1. BiSc(AsO₄)₂ (I4̄m2, no. 119): ML-r²SCAN G 53 GPa